According to ML-r²SCAN, Zn3Ni on top of a-ZrO2 (remark: a learned potential made the glass) has a unrelaxed work of separation of 0.94 J/m².